Q: What does ML-r2SCAN give for V_O× in BiO6ScSr2 in Amm2 (under oxygen-rich conditions)?
A: The E_f is 2.12 eV.

Q: What does ML-HSE06+D3 give for a neutral S vacancy in Bi2BeS4 in R-3m (S-rich)?
A: The E_f is 1.63 eV.

Q: What does ML-r2SCAN give for a neutral Ru vacancy in Ba3Ru2O7 in P2/m (Ru-rich)?
A: The E_f is 0.90 eV.

Q: What does ML-r2SCAN give for V_Y× in NY3Zn in Cmcm (under yttrium-rich conditions)?
A: The E_f is 2.75 eV.

Task: estimate the ML-r2SCAN result for V_Al× in AlInNiO4 in P-1 (under aluminum-rich conditions).
Answer: E_f 11.06 eV

Q: What does ML-r2SCAN+U give for V_O× in AlAsK2MnO6 in P2_1 (under oxygen-rich conditions)?
A: The E_f is 2.72 eV.

Task: estimate the ML-r2SCAN result for V_In× in CaIn in Cmcm (under indium-rich conditions).
Answer: E_f 1.54 eV

Q: What does ML-r2SCAN give for V_Rb× in CsGeO2RbS in C2/m (under rubidium-rich conditions)?
A: The E_f is 4.42 eV.

Task: estimate the ML-r2SCAN result for a neutral B vacancy in B in Fd-3m (B-rich).
Answer: E_f 2.82 eV

Q: What does ML-r2SCAN give for a neutral P vacancy in Sr5Sn2P6 in C2/c (P-rich)?
A: The E_f is 1.47 eV.

Task: estimate the ML-r2SCAN result for a neutral V vacancy in VSb2 in I4/mcm (V-rich).
Answer: E_f 1.33 eV

Task: estimate the ML-r2SCAN result for V_W× in B2TiW2 in P4/mbm (under tungsten-rich conditions).
Answer: E_f 3.57 eV

Task: estimate the ML-r2SCAN result for a neutral H vacancy in NaSbO2(OH)2 in C2/m (H-rich).
Answer: E_f 3.34 eV

Task: estimate the ML-r2SCAN result for V_S× in In9S4Sn9 in I4_1/amd (under sulfur-rich conditions).
Answer: E_f 1.98 eV

Q: What does ML-r2SCAN give for a neutral S vacancy in Ti5S4 in I4/m (S-rich)?
A: The E_f is 4.28 eV.

Q: What does ML-r2SCAN give for V_O× in O8SiZr3 in I-42m (under oxygen-rich conditions)?
A: The E_f is 6.22 eV.

Q: What does ML-r2SCAN give for V_Cu× in copper germanide in Pnma (under copper-rich conditions)?
A: The E_f is 0.30 eV.

Task: estimate the ML-r2SCAN result for a neutral Cu vacancy in CuMnGaS4 in P4122 (Cu-rich).
Answer: E_f 1.25 eV

Task: estimate the ML-r2SCAN+rVV10 result for V_Te× in Be7MgTe8 in F-43m (under tellurium-rich conditions).
Answer: E_f 4.08 eV

Q: What does ML-r2SCAN give for V_Ba× in BaIn2O4 in Pnma (under barium-rich conditions)?
A: The E_f is 8.13 eV.

Q: What does ML-r2SCAN give for V_Ta× in Fe2Mo2Ta in P4/mbm (under tantalum-rich conditions)?
A: The E_f is 3.19 eV.

Q: What does ML-HSE06+D3 give for V_S× in S3TmY in Ama2 (under sulfur-rich conditions)?
A: The E_f is 4.23 eV.

Task: estimate the ML-r2SCAN result for V_Al× in aluminum arsenide in F-43m (under aluminum-rich conditions).
Answer: E_f 4.71 eV

Task: estimate the ML-r2SCAN result for V_O× in In2Mg3O12Si3 in Ia-3d (under oxygen-rich conditions).
Answer: E_f 5.34 eV